Values estimated by a neural network for materials that may not exist (not simulated directly):

ML-r2SCAN+rVV10 run on PoGa2Se2S2 (C2) finished: frequency of the uppermost LO branch as q → 0 = 366 cm⁻¹
ML-r²SCAN run on La3NiAlS7 (P63) finished: frequency of the uppermost LO branch as q → 0 = 486 cm⁻¹
ML-r2SCAN+rVV10 run on Cd3Se2Te (Cc) finished: frequency of the uppermost LO branch as q → 0 = 198 cm⁻¹
ML-r²SCAN run on CaTi4(VO4)6 (R-3) finished: frequency of the uppermost LO branch as q → 0 = 1042 cm⁻¹
ML-r2SCAN+rVV10 run on Ga2H4PtCO7 (R3) finished: frequency of the uppermost LO branch as q → 0 = 3535 cm⁻¹
ML-r2SCAN+rVV10 run on SnIF (Cm) finished: frequency of the uppermost LO branch as q → 0 = 406 cm⁻¹
ML-r2SCAN+U run on MnSiO3 (R-3c) finished: frequency of the uppermost LO branch as q → 0 = 1035 cm⁻¹
ML-r2SCAN+U run on RbCs2FeP2O8 (Fmmm) finished: frequency of the uppermost LO branch as q → 0 = 1158 cm⁻¹
ML-r²SCAN run on CsDyO2 (P63/mmc) finished: frequency of the uppermost LO branch as q → 0 = 497 cm⁻¹
ML-r2SCAN+rVV10 run on Cs6Na4W5Se8S12 (R-3m) finished: frequency of the uppermost LO branch as q → 0 = 462 cm⁻¹
ML-r²SCAN run on lead scandium sulfide PbSc2S4 (Cmcm) finished: frequency of the uppermost LO branch as q → 0 = 383 cm⁻¹
ML-r²SCAN run on thallium chromium sulfide TlCr2S3 (P21/m) finished: frequency of the uppermost LO branch as q → 0 = 365 cm⁻¹